| Compound | Functional | Remark | Effective work function [eV] |
|---|---|---|---|
| Ag3Cu on top of ZrO2 | ML-r2SCAN | a learned potential made the glass; this method failed a lab check | 4.04 |
| crystalline PtRe on amorphous HfO2 with 2 O/nm² between them | ML-r2SCAN | a learned potential made the glass; this method failed a lab check | 5.00 |
| crystalline IrW on top of Al2O3, with 2 O/nm² at the interface | ML-r2SCAN | a learned potential made the glass; this method failed a lab check | 4.86 |
| MgTi on top of Al2O3, with 4.5 O/nm² at the interface | ML-r2SCAN | a learned potential made the glass; this method failed a lab check | 3.38 |
| CoTl on top of ZrO2 | ML-r2SCAN | a learned potential made the glass; this method failed a lab check | 4.01 |
| Zr3Ti on top of HfO2, with 4.5 O/nm² at the interface | ML-r2SCAN | a learned potential made the glass; this method failed a lab check | 3.55 |
| Au3Cr on top of SiO2 | ML-r2SCAN | a learned potential made the glass; this method failed a lab check | 4.51 |
| crystalline RhW on top of HfO2 | ML-r2SCAN | a learned potential made the glass; this method failed a lab check | 4.34 |
| BaCo on top of HfO2, with 4.5 O/nm² at the interface | ML-r2SCAN | a learned potential made the glass; this method failed a lab check | 3.32 |
| crystalline Nb3Ir on top of HfSiO4, with 4.5 O/nm² at the interface | ML-r2SCAN | a learned potential made the glass; this method failed a lab check | 4.42 |
| HfSc on top of ZrO2, with 7 O/nm² at the interface | ML-r2SCAN | a learned potential made the glass; this method failed a lab check | 3.51 |
| crystalline Mo3Ru on top of Al2O3, with 4.5 O/nm² at the interface | ML-r2SCAN | a learned potential made the glass; this method failed a lab check | 4.69 |
| largely disordered Nb3Ta on top of ZrO2, with 7 O/nm² at the interface | ML-r2SCAN | a learned potential made the glass; this method failed a lab check | 3.90 |
| YCo on top of SiO2 | ML-r2SCAN | a learned potential made the glass; this method failed a lab check | 3.10 |
| Tc3Al on top of ZrO2 | ML-r2SCAN | a learned potential made the glass; this method failed a lab check | 4.10 |
| Cu3Tc on top of Al2O3 | ML-r2SCAN | a learned potential made the glass; this method failed a lab check | 4.10 |
| largely disordered ReTl on amorphous HfSiO4 with 2 O/nm² between them | ML-r2SCAN | a learned potential made the glass; this method failed a lab check | 4.58 |
| crystalline V3AlN4 on top of Al2O3, with 2 O/nm² at the interface | ML-r2SCAN | a learned potential made the glass; this method failed a lab check | 4.36 |
| LaW on amorphous ZrO2 | ML-r2SCAN | a learned potential made the glass; this method failed a lab check | 3.55 |
| Au3Pd on top of SiO2 | ML-r2SCAN | a learned potential made the glass; this method failed a lab check | 4.93 |
| Mg3Ir on top of HfO2 | ML-r2SCAN | a learned potential made the glass; this method failed a lab check | 3.31 |
| Mo3Co on top of HfSiO4 | ML-r2SCAN | a learned potential made the glass; this method failed a lab check | 4.19 |
| AuPt on top of Al2O3 | ML-r2SCAN | a learned potential made the glass; this method failed a lab check | 5.21 |
| Hf3Sr on top of HfSiO4, with 4.5 O/nm² at the interface | ML-r2SCAN | a learned potential made the glass; this method failed a lab check | 3.64 |